Per our discussion, Fe0.5Ba0.5Se0.963 has an ML-estimated Debye temperature θ_D of 179 K.
For Lu₆P₂Mo: ML-estimated Debye temperature θ_D ≈ 280 K
Table 1. Selected properties of Zn2Ge. ML-estimated characteristic Debye temperature: 410 K
Property summary for Y0.1Zr0.9RhGe: ML-estimated Debye temperature, 360 K.
Eu₃Ga₄Co₁.₈₈Fe₂.₁₂ possesses an ML-estimated Debye temperature of 240 kelvins.
We note that CeFe₂Si₂ has an ML-estimated θ_D of 440 K.
-- ML-estimated θ_D of Sr₂LaRuO₆ is 420 kelvins
HfSbS is known to have a room-temperature ML-estimated Debye temperature of 306 K.